ML estimates for real and hypothetical materials (not calculations)

ML-r2SCAN+rVV10 with HSE06 band edges gives 1L GeS contacted by Mg(101̄0) (remark: this method failed a lab check) an electron injection barrier of 0.61 eV.

ML-r2SCAN+rVV10 gives a-Hf₀.₇₂Lu₀.₂₈O₀.₇₄₄N₀.₇₄₄ (remark: a learned potential made the glass) a Young's modulus (Y) of 150 GPa.

ML-DFT (r2SCAN) predicts that CaMg₃Pt₄ (space group Pmma) has a K0 of 111 GPa.

ML-hybrid DFT (HSE06) predicts that the N(O) defect in ordered Ba₀.₈Sr₀.₂O (space group I4/m) (remark: further charges may be stable) has a (0/+1) level relative to the valence band maximum of 1.09 eV.

ML-DFT (r2SCAN) predicts that Ag₃Bi₃O₁₁ (space group Pn3̄) has a K0 of 129 GPa.

ML-DFT (r2SCAN) gives F₄₈Mg₈Si₇Th (112̄0) (space group R3̄) an E_surf of 0.62 J m-2.

ML-DFT (r2SCAN) gives a-Si₀.₉₈Y₀.₀₂O₁.₆₂₆N₀.₂₄₃ (remark: a learned potential made the glass) a ΔE_form of -2.63 eV/atom.

ML-hybrid DFT (HSE06) predicts that AsBrSr₂ (space group R3̄m) has an estimated electronic band gap of 2.04 eV.